Surrogate-model predictions

We ran ML-r2SCAN+rVV10 on Fd-3m Bi2Ir2O7(110) on P6/mmm YSi2(10-10) and found that its interfacial work of separation is 3.06 J m-2. When the Ge(110) (Fd-3m)/PtP2(100) (Pa-3) interface is calculated with ML-r2SCAN+rVV10, the interfacial work of separation is 2.17 J m-2.